{"formula": "TlRe6Se8Cl3", "sg": "P-1", "xc": "ML-r2SCAN", "electron mass (along c) [m_e]": 1.7}
{"formula": "RaBO2(OH)", "sg": "P2_1/c", "xc": "ML-r2SCAN shifted to the HSE06 gap", "onset of direct absorption at 1 per μm [eV]": 6.4}